Rough figures, taken from calculations and perturbed at random.

Turning to interstitial B (B_{i}) diffusion in Y2O3 (Ia-3, No. 206, bixbyite, 3+ charge state), the approximate HSE06 migration barrier for 3D diffusion amounts to 1.74 eV.
The barrier to migration in the [0 0 1] direction for K migration by the interstitial mechanism in HfZrO4 (Pc, ordered ferroelectric, charge +1), according to approximate r2SCAN, is 1.5 eV.
With the approximate r2SCAN functional, the migration barrier for 3D diffusion for interstitial S (S_{i}) diffusion in Sc2O3 (Ia-3, No. 206, bixbyite, 2+ charge state) works out to 1.3 eV.
[approximate r2SCAN] The migration barrier for 3D diffusion for diffusion of O-site F via O vacancies in MgO (Fm-3m, No. 225, rock-salt, 1+ charge state) (remark: At the highest saddle the closed shell isn't the lowest electronic state) is about 3.9 eV.
Q: What is the approximate HSE06 migration barrier for 3D diffusion for interstitial N (N_{i}) diffusion in CdTe (F-43m, No. 216, zinc-blende, neutral charge state, unpaired electrons: 1) (remark: The search reached its limit of time before it had tried every likely hop, so a lower path is likelier than usual)? A: about 1.40 eV.
Approximate HSE06 | Ni migration by the interstitial mechanism in Al2O3 (C2/m, θ-phase, charge 0) | barrier to migration in the [0 1 0] direction | about 0.02 eV
With approximate r2SCAN, the barrier to migration in the [0 0 1] direction for interstitial Sb (Sb_{i}) diffusion in Ga2O3 (C2/m, No. 12, β-phase, 5+ charge state) (remark: r2SCAN's barrier changed by +0.42 eV from the smaller supercell to the larger, so it may not be converged in the cell's size; In r2SCAN a form with the displaced host atom further from the guest, or the host further rearranged, lies up to 0.7 eV below the lowest compact form; The r2SCAN search in 90 sites also met a path whose top is at only about 1.3 eV) is about 1.9 eV.
As for interstitial Zn (Zn_{i}) diffusion in SiO2 (P3221, No. 154, α-quartz, 2+ charge state), the barrier to migration in the [0 0 1] direction with approximate r2SCAN comes out at 0.28 eV.
The approximate HSE06 result for the E_mig within the (0 0 1) plane of interstitial Ga (Ga_{i}) diffusion in BN (P63/mmc, No. 194, hexagonal, 1+ charge state) is 0.3 eV.
For the E_mig within the (0 0 1) plane for interstitial F (F_{i}) diffusion in Al2O3 (R-3c, No. 167, corundum, 1+ charge state) (remark: At the highest saddle the closed shell isn't the lowest electronic state), the approximate r2SCAN value is about 2.23 eV.
[approximate HSE06] The migration barrier for 3D diffusion for C migration by the interstitial mechanism in Al2O3 (R-3c, corundum, charge +4) (remark: r2SCAN's barrier changed by +0.65 eV from the smaller supercell to the larger, so it may not be converged in the cell's size) is about 3.49 eV.
Modelling interstitial Au (Au_{i}) diffusion in ZnO (P63mc, No. 186, wurtzite, 1+ charge state) with approximate HSE06, one finds that the migration barrier for 3D diffusion is about 1.65 eV.
For interstitial As (As_{i}) diffusion in SiO2 (P3221, No. 154, α-quartz, 1+ charge state, unpaired electrons: 2) (remark: The lowest form's or the saddle's largest moves, in the smaller cell and then in HSE06, add up to over 0.8 Å, so HSE06's value is less sure), the barrier to migration in the [0 0 1] direction at the approximate r2SCAN level of theory is about 0.0 eV.
